Estimates for ideal, clean interfaces

Task: estimate the estimated r²SCAN+rVV10 result for a Hf (10-10)/RbLaO2 (0001) stack (remark: this method failed a lab check: work of separation).
Answer: work of separation 0.3 J/m²

Q: What does estimated r²SCAN+rVV10 give for R-3m As(0001) on Pnma ZrGe(110)?
A: The work of separation is 1.03 J/m².

Q: What does estimated r²SCAN+rVV10 give for a SrGa4 (103)/WB (112) stack?
A: The work of separation is 2.26 J/m².

Task: estimate the estimated r²SCAN+rVV10 result for a NdTe (100)/SrTiO3 (100) stack (remark: this method failed a lab check: work of separation).
Answer: work of separation 1.16 J/m²

Task: estimate the estimated r²SCAN+rVV10 result for an Au (111)/ScPt (111) stack.
Answer: work of separation 3.19 J/m²

Q: What does estimated r²SCAN+rVV10 give for a Ba2ZrS4 (001)/Rb2TeCl6 (100) stack?
A: The work of separation is 0.26 J/m².

Task: estimate the estimated r²SCAN+rVV10 result for P-6m2 MoC(10-10) on Fm-3m SrF2(111) (remark: this method failed a lab check: work of separation).
Answer: work of separation 0.38 J/m²

Q: What does estimated r²SCAN+rVV10 give for a GaSe (0001) (P6_3/mmc)/TeO3 (0001) stack?
A: The work of separation is 0.61 J/m².

Task: estimate the estimated r²SCAN+rVV10 result for a HfTe5 (010)/AlTi4N3 (0001) stack.
Answer: work of separation 2.14 J/m²

Task: estimate the estimated r²SCAN+rVV10 result for a V3B2 (201)/CsCl (110) stack (remark: this method failed a lab check: work of separation).
Answer: work of separation 0.68 J/m²

Q: What does estimated r²SCAN+rVV10 give for a BaSe3 (100)/ZnPdF6 (0001) stack?
A: The work of separation is 1.61 J/m².

Q: What does estimated r²SCAN+rVV10 give for a Cu (110)/TmIn3 (111) stack?
A: The work of separation is 2.46 J/m².